Estimated by a model fitted to DFT

Q: What does ML-predicted r²SCAN give for Fe migration by the vacancy mechanism in SiC (P63mc) (4H, on Si's site, paired with a vacancy of Si, charge -2)?
A: The migration barrier is 3.62 eV.

Q: What does ML-predicted HSE give for Cl on N's site next to W on Ga's site in wurtzite GaN (P63mc) (remark: shallow levels aren't counted)?
A: The triple donor level (3+/2+) below Ec is 1.64 eV.

Task: estimate the estimated HSE result for a molybdenum-on-hafnium substitution neighboring a scandium-on-hafnium substitution in m-hafnium oxide (remark: shallow levels aren't counted).
Answer: double donor level (2+/1+) above Ev 0.14 eV

Task: estimate the estimated r²SCAN result for vacancy-assisted diffusion of substitutional germanium on zinc sites in zinc-blende ZnSe (q=0).
Answer: migration barrier 1.76 eV

Q: What does ML-predicted r²SCAN give for iron hopping between interstitial positions in tetragonal zirconia (q=0)?
A: The migration barrier is 1.43 eV.

Task: estimate the ML-r²SCAN result for antimony hopping between interstitial positions in rutile tin dioxide (q=+1).
Answer: migration barrier 0.75 eV

Task: estimate the surrogate HSE result for an iron-on-gallium substitution neighboring an oxygen-on-arsenic substitution in ZB gallium arsenide.
Answer: binding energy for p-type limit, EF = Ev (> 0 is attractive) 0.45 eV

Q: What does ML-predicted HSE give for an aluminum-on-gallium substitution neighboring lithium in an interstitial position in zinc-blende gallium antimonide?
A: The binding energy for (Al_Ga–Li_i)[1+] from Al_Ga[0] + Li_i[1+] (> 0 is attractive) is -0.02 eV.

Q: What does ML-HSE give for Al on Si's site next to C on Ge's site in zinc-blende SiGe (F-43m) (an ordered alloy)?
A: The binding energy for neutral pair from neutral constituents (> 0 is attractive) is 0.49 eV.

Task: estimate the ML-estimated HSE result for a substitutional germanium atom neighboring oxygen in an interstitial position in diamond (carbon).
Answer: binding energy for (Ge_C–O_i)[2-] from Ge_C[0] + O_i[2-] (> 0 is attractive) 0.66 eV

Task: estimate the surrogate HSE result for an antimony-on-zinc substitution neighboring fluorine in an interstitial position in monoclinic IGZO (No. 10) (modeled as an ordered alloy) (remark: shallow levels aren't counted).
Answer: donor level (1+/0) above Ev 2.38 eV

Q: What does ML-predicted HSE give for Hf on Si's site next to Y on Si's site in α-quartz SiO2 (P3221)?
A: The binding energy for (Hf_Si–Y_Si)[0] from Hf_Si[0] + Y_Si[0] (> 0 is attractive) is 0.43 eV.

Q: What does ML-predicted r²SCAN give for Cr migration by the interstitial mechanism in Si (Fd-3m) (diamond-cubic, charge 0)?
A: The migration barrier is 1 eV.

Task: estimate the surrogate HSE result for a calcium-on-gallium substitution neighboring a magnesium-on-gallium substitution in monoclinic gallium oxide (remark: shallow levels aren't counted).
Answer: donor level (1+/0) above Ev 0.62 eV

Task: estimate the estimated HSE result for a beryllium-on-magnesium substitution neighboring chlorine in an interstitial position in B1 magnesium oxide.
Answer: binding energy for n-type limit, EF = Ec (> 0 is attractive) 1.19 eV

Task: estimate the estimated HSE result for a tellurium-on-oxygen substitution neighboring a titanium-on-hafnium substitution in monoclinic HZO (No. 7) (modeled as an ordered alloy) (remark: shallow levels aren't counted).
Answer: transition level (6+/4+) above Ev 0.92 eV